{"compound": "rhombohedral Ni2PtGe4", "space_group": "R-3m, no. 166", "method": "ML-DFT (r2SCAN)", "largest principal value of ωp [eV]": 6.94}
{"compound": "monoclinic Pt3PdGe4", "space_group": "Pm, no. 6", "method": "ML-DFT (r2SCAN)", "largest principal value of ωp [eV]": 4.90}
{"compound": "orthorhombic MoRu2GeN", "space_group": "Cmcm, no. 63", "method": "ML-DFT (r2SCAN)", "largest principal value of ωp [eV]": 4.36}
{"compound": "rhombohedral La3ScPt8", "space_group": "R3m, no. 160", "method": "ML-DFT (r2SCAN)", "largest principal value of ωp [eV]": 2.96}
{"compound": "tetragonal Ba5Ni2N", "space_group": "I4/mcm, no. 140", "method": "ML-DFT (r2SCAN)", "largest principal value of ωp [eV]": 1.89}
{"compound": "triclinic Mg12GaAgAu10", "space_group": "P1, no. 1", "method": "ML-DFT (r2SCAN)", "largest principal value of ωp [eV]": 6.46}
{"compound": "tetragonal TaNiCu2", "space_group": "P4/mmm, no. 123", "method": "ML-DFT (r2SCAN)", "largest principal value of ωp [eV]": 5.97}
{"compound": "tetragonal LaCOTe2", "space_group": "P4/nmm, no. 129", "method": "ML-r2SCAN+rVV10", "largest principal value of ωp [eV]": 5.71}
{"compound": "orthorhombic Hf10Zn5Ga15Ir5Pt4Au6", "space_group": "Amm2, no. 38", "method": "ML-DFT (r2SCAN)", "largest principal value of ωp [eV]": 3.86}
{"compound": "hexagonal CaNi3Pd2", "space_group": "P6/mmm, no. 191", "method": "ML-DFT (r2SCAN)", "largest principal value of ωp [eV]": 4.92}
{"compound": "Ti3Pt2Zn2", "space_group": "R-3m", "method": "ML-DFT (r2SCAN)", "largest principal value of ωp [eV]": 2.27}
{"compound": "tetragonal TiTa2O3", "space_group": "P4/mmm, no. 123", "method": "ML-r2SCAN+U", "largest principal value of ωp [eV]": 4.64}
{"compound": "monoclinic Y35ZrBeAl7In28", "space_group": "Cm, no. 8", "method": "ML-DFT (r2SCAN)", "largest principal value of ωp [eV]": 2.16}
{"compound": "monoclinic YV2PdAu", "space_group": "P2_1/c, no. 14", "method": "ML-DFT (r2SCAN)", "largest principal value of ωp [eV]": 2.53}
{"compound": "rhombohedral ScZrMnCo3", "space_group": "R3m, no. 160", "method": "ML-DFT (r2SCAN)", "largest principal value of ωp [eV]": 3.47}
{"compound": "monoclinic Sc3Ti13Cu2Sb4", "space_group": "Pm, no. 6", "method": "ML-DFT (r2SCAN)", "largest principal value of ωp [eV]": 2.58}
{"compound": "Ba5MoAg2N", "space_group": "Cmc21", "method": "ML-DFT (r2SCAN)", "largest principal value of ωp [eV]": 1.78}
{"compound": "Sc5Ge5Si2", "space_group": "C2/m", "method": "ML-DFT (r2SCAN)", "largest principal value of ωp [eV]": 3.44}
{"compound": "hexagonal Ti6PdBi2", "space_group": "P-62m, no. 189", "method": "ML-DFT (r2SCAN)", "largest principal value of ωp [eV]": 2.90}
{"compound": "hexagonal Ba2Rh12Si7", "space_group": "P-6, no. 174", "method": "ML-DFT (r2SCAN)", "largest principal value of ωp [eV]": 2.74}
{"compound": "tetragonal Ca2Pd4Ge3Sb", "space_group": "P-4m2, no. 115", "method": "ML-DFT (r2SCAN)", "largest principal value of ωp [eV]": 5.54}
{"compound": "rhombohedral Ba5Cs3Te8", "space_group": "R-3m, no. 166", "method": "ML-r2SCAN+rVV10", "largest principal value of ωp [eV]": 1.52}
{"compound": "tetragonal NaSc6Bi3", "space_group": "P4mm, no. 99", "method": "ML-r2SCAN+rVV10", "largest principal value of ωp [eV]": 2.36}
{"compound": "rhombohedral Ba8Zr3Rh", "space_group": "R-3m, no. 166", "method": "ML-r2SCAN+rVV10", "largest principal value of ωp [eV]": 1.78}
{"compound": "trigonal NbTiB", "space_group": "P3m1, no. 156", "method": "ML-DFT (r2SCAN)", "largest principal value of ωp [eV]": 3.79}
{"compound": "Fe3PdGa2", "space_group": "P2/m", "method": "ML-DFT (r2SCAN)", "largest principal value of ωp [eV]": 5.50}
{"compound": "trigonal Zr8C3Mn3S2", "space_group": "P-3m1, no. 164", "method": "ML-DFT (r2SCAN)", "largest principal value of ωp [eV]": 2.11}
{"compound": "tetragonal Sr2PdNi3W4", "space_group": "P-4m2, no. 115", "method": "ML-DFT (r2SCAN)", "largest principal value of ωp [eV]": 3.72}
{"compound": "Mg3Cu2In2", "space_group": "Cmmm", "method": "ML-DFT (r2SCAN)", "largest principal value of ωp [eV]": 7.99}
{"compound": "tetragonal Zr4NbN5", "space_group": "I4/mmm, no. 139", "method": "ML-DFT (r2SCAN)", "largest principal value of ωp [eV]": 7.94}
{"compound": "tetragonal LuMn2P6Pt6", "space_group": "I4/mmm, no. 139", "method": "ML-DFT (r2SCAN)", "largest principal value of ωp [eV]": 3.06}
{"compound": "hexagonal CaZn2Si2", "space_group": "P6_422, no. 181", "method": "ML-DFT (r2SCAN)", "largest principal value of ωp [eV]": 2.73}